Properties predicted by machine learning (not first-principles results).

amorphous Ge0.4Sb0.35S0.25 was studied in ML-r²SCAN+rVV10 (remark: a learned potential made the glass), where its density equals 4.96 g/cc.